Estimated by a model fitted to DFT

Within surrogate HSE06, the first-neighbour pair formed by a single F atom replacing O and the Mg_Zr substitutional defect in HfZrO4 in Pc (an ordered alloy) (remark: shallow levels aren't counted) is found to have a -1/-3 ionization level above the VBM of 5.56 eV.
Beryllium substituting for indium paired with a Zn_Ga substitution in crystalline InGaZnO4, with Ga and Zn ordered in rows was studied in surrogate HSE06 (remark: shallow levels aren't counted), where its E(-1/-2) − E_VBM equals 1.25 eV.
Within estimated HSE06, the 1NN complex of As substituting for Hf with W on the Hf sublattice in HfO2 in Pca21 (remark: shallow levels aren't counted) is found to have a transition level above valence band (-1/-3) of 4.76 eV.
Within ML-predicted HSE06, the Mn-on-Ge substitution adjacent to Cu at an interstitial site in quartz-type GeO2 (remark: shallow levels aren't counted) is found to have a thermodynamic +2/+1 level above the valence band of 1.39 eV.
Within surrogate HSE06, Nb on Al's site next to interstitial Ni in alpha-Al2O3 (remark: shallow levels aren't counted) is found to have a ε(-1/-2) − E_V of 7.47 eV.
Fe on Zr's site next to interstitial O in monoclinic ZrO2 was studied in ML-HSE06 (remark: shallow levels aren't counted), where its +2/+1 level, VBM-referenced equals 0.79 eV.
Within surrogate HSE06, Nb on the La sublattice next to C on the O sublattice in hexagonal La2O3 in P-3m1 (remark: shallow levels aren't counted) is found to have a transition level above valence band (-1/-2) of 4.36 eV.
Within ML-predicted HSE06, a C atom occupying an O site next to Mg on the Zn site in wurtzite ZnO in P63mc (remark: shallow levels aren't counted) is found to have a thermodynamic charge transition level (+1/0) from the valence band of 0.96 eV.
The Cl_Si-H_C pair in 4H-SiC in P63mc was studied in surrogate HSE06 (remark: shallow levels aren't counted), where its transition level above valence band (+2/+1) equals 0.94 eV.
Within ML-HSE06, a complex of Li substituting for Ga and Nb at a site normally held by Ga at nearest-neighbour separation in wurtzite GaN in P63mc (remark: shallow levels aren't counted) is found to have a thermodynamic 0/-1 level above the valence band of 3.04 eV.
Be on C's site next to interstitial Co in diamond was studied in ML-HSE06 (remark: shallow levels aren't counted), where its energy of the 0/-1 transition above the valence band top equals 1.6 eV.
The Cl_Se-Ga_W complex in 2H-WSe2 was studied in ML-estimated HSE06 (remark: shallow levels aren't counted), where its position of the -1/-2 level above the VBM equals 0.7 eV.
A complex of Li on the Al site and an O atom at an interstitial site in wurtzite AlN was studied in estimated HSE06 (remark: shallow levels aren't counted), where its 0/-1 thermodynamic level (from VBM) equals 1.5 eV.
Within ML-predicted HSE06, a single Na interstitial and the N monovacancy side by side in cubic BN (remark: shallow levels aren't counted) is found to have a position of the +2/+1 level above the VBM of 2.94 eV.
Na on Mo's site next to a vacancy of S in bulk 2H-MoS2 was studied in ML-estimated HSE06 (remark: shallow levels aren't counted), where its ε(-2/-3) − E_V equals 1.22 eV.
A nearest-neighbor pair of a Ge_Ti substitution and Ga replacing a Ti atom in rutile TiO2 was studied in surrogate HSE06 (remark: shallow levels aren't counted), where its position of the 0/-1 level above the VBM equals 0.34 eV.